largely disordered Cd₃Lu on a-ZrO₂ was studied in ML-DFT-r2SCAN (remark: a learned potential made the glass; this method failed a lab check), where its effective work function of the metal on the dielectric equals 3.55 eV.
Within ML-DFT-r2SCAN, NiTi on a-HfO₂ (remark: a learned potential made the glass; this method failed a lab check) is found to have an effective work function of the metal on the dielectric of 3.66 eV.
Ru₃Sr on a-ZrO₂ was studied in ML-DFT-r2SCAN (remark: a learned potential made the glass; this method failed a lab check), where its effective work function of the metal on the dielectric equals 3.56 eV.
Within ML-DFT-r2SCAN, Al₃Hf on a-SiO₂ (remark: a learned potential made the glass; this method failed a lab check) is found to have an effective work function of the metal on the dielectric of 3.96 eV.
Within ML-DFT-r2SCAN, Mo₃Re on a-HfO₂, interfacial oxygen 7 nm⁻² (remark: a learned potential made the glass; this method failed a lab check) is found to have an effective work function of the metal on the dielectric of 4.45 eV.
Within ML-DFT-r2SCAN, Sn₃Mo on a-ZrO₂ (remark: a learned potential made the glass; this method failed a lab check) is found to have an effective work function of the metal on the dielectric of 4.25 eV.
Pd₃Cr on a-HfO₂ was studied in ML-DFT-r2SCAN (remark: a learned potential made the glass; this method failed a lab check), where its effective work function of the metal on the dielectric equals 4.57 eV.
LuCr on a-HfSiO₄ was studied in ML-DFT-r2SCAN (remark: a learned potential made the glass; this method failed a lab check), where its effective work function of the metal on the dielectric equals 3.72 eV.
Within ML-DFT-r2SCAN, Fe3Cr on amorphous HfO2 (remark: a learned potential made the glass; this method failed a lab check) is found to have an effective work function of the metal on the dielectric of 4.09 eV.
Sr₃Co on a-HfSiO₄ was studied in ML-DFT-r2SCAN (remark: a learned potential made the glass; this method failed a lab check), where its effective work function of the metal on the dielectric equals 3.64 eV.
Within ML-DFT-r2SCAN, crystalline Nb₃MoC₄ on a-Al₂O₃ (remark: a learned potential made the glass; this method failed a lab check) is found to have an effective work function of the metal on the dielectric of 4.10 eV.
Within ML-DFT-r2SCAN, TaSi₃ on a-HfSiO₄ (remark: a learned potential made the glass; this method failed a lab check) is found to have an effective work function of the metal on the dielectric of 4.33 eV.
Within ML-DFT-r2SCAN, AgTa on a-Al₂O₃ (remark: a learned potential made the glass; this method failed a lab check) is found to have an effective work function of the metal on the dielectric of 3.92 eV.
Within ML-DFT-r2SCAN, crystalline W₃MoN₄ on a-SiO₂ (remark: a learned potential made the glass; this method failed a lab check) is found to have an effective work function of the metal on the dielectric of 4.98 eV.
Within ML-DFT-r2SCAN, Ru₃Bi on a-HfO₂, interfacial oxygen 7 nm⁻² (remark: a learned potential made the glass; this method failed a lab check) is found to have an effective work function of the metal on the dielectric of 5.07 eV.
Within ML-DFT-r2SCAN, largely disordered LaRu on a-Al₂O₃, interfacial oxygen 7 nm⁻² (remark: a learned potential made the glass; this method failed a lab check) is found to have an effective work function of the metal on the dielectric of 3.19 eV.
crystalline ScNb on amorphous Al2O3 with 7 O/nm² between them was studied in ML-DFT-r2SCAN (remark: a learned potential made the glass; this method failed a lab check), where its effective work function of the metal on the dielectric equals 3.23 eV.
crystalline Cu on amorphous SiO2 was studied in ML-DFT-r2SCAN (remark: a learned potential made the glass; this method failed a lab check), where its effective work function of the metal on the dielectric equals 4.34 eV.
NbRe on amorphous Al2O3 was studied in ML-DFT-r2SCAN (remark: a learned potential made the glass; this method failed a lab check), where its effective work function of the metal on the dielectric equals 3.91 eV.
Hf₃Ru on a-HfO₂, interfacial oxygen 4.5 nm⁻² was studied in ML-DFT-r2SCAN (remark: a learned potential made the glass; this method failed a lab check), where its effective work function of the metal on the dielectric equals 3.55 eV.
Within ML-DFT-r2SCAN, Al₃W on a-HfO₂ (remark: a learned potential made the glass; this method failed a lab check) is found to have an effective work function of the metal on the dielectric of 3.53 eV.
Within ML-DFT-r2SCAN, Sn₃Al on a-SiO₂ (remark: a learned potential made the glass; this method failed a lab check) is found to have an effective work function of the metal on the dielectric of 4.12 eV.
Al₃Ta on a-Al₂O₃, interfacial oxygen 2 nm⁻² was studied in ML-DFT-r2SCAN (remark: a learned potential made the glass; this method failed a lab check), where its effective work function of the metal on the dielectric equals 3.75 eV.
Within ML-DFT-r2SCAN, crystalline Mo₃Ta on a-Al₂O₃, interfacial oxygen 7 nm⁻² (remark: a learned potential made the glass; this method failed a lab check) is found to have an effective work function of the metal on the dielectric of 4.75 eV.
Within ML-DFT-r2SCAN, Fe₃Zn on a-HfSiO₄ (remark: a learned potential made the glass; this method failed a lab check) is found to have an effective work function of the metal on the dielectric of 4.23 eV.
Within ML-DFT-r2SCAN, crystalline Ti₃Cd on a-ZrO₂, interfacial oxygen 4.5 nm⁻² (remark: a learned potential made the glass; this method failed a lab check) is found to have an effective work function of the metal on the dielectric of 3.58 eV.
Within ML-DFT-r2SCAN, Be₃Ti on a-HfSiO₄ (remark: a learned potential made the glass; this method failed a lab check) is found to have an effective work function of the metal on the dielectric of 3.94 eV.
W₃Hf on a-Al₂O₃, interfacial oxygen 2 nm⁻² was studied in ML-DFT-r2SCAN (remark: a learned potential made the glass; this method failed a lab check), where its effective work function of the metal on the dielectric equals 4.00 eV.
Pt3Co on amorphous Al2O3 was studied in ML-DFT-r2SCAN (remark: a learned potential made the glass; this method failed a lab check), where its effective work function of the metal on the dielectric equals 5.24 eV.
TaTi on amorphous Al2O3 with 7 O/nm² between them was studied in ML-DFT-r2SCAN (remark: a learned potential made the glass; this method failed a lab check), where its effective work function of the metal on the dielectric equals 3.80 eV.
Nb₃Be on a-Al₂O₃ was studied in ML-DFT-r2SCAN (remark: a learned potential made the glass; this method failed a lab check), where its effective work function of the metal on the dielectric equals 3.89 eV.
crystalline TaWN₂ on a-HfO₂ was studied in ML-DFT-r2SCAN (remark: a learned potential made the glass; this method failed a lab check), where its effective work function of the metal on the dielectric equals 4.60 eV.